{"compound": "SrMg2Pt2", "space_group": "I4/mmm", "method": "ML-r²SCAN", "states at the Fermi level [per eV per atom]": 0.355}